Machine-learning estimates, not calculations

[ML-estimated HSE06] wurtzite GaN [P63mc], La_Ga-Si_Ga complex: binding energy (positive if they attract) (Fermi level at mid-gap) = 0.21 eV
[ML-predicted HSE06] monoclinic HfO2 [P21/c], nearest-neighbour pair of the V_O defect and an interstitial Fe atom: binding energy of the +3 complex = 0.12 eV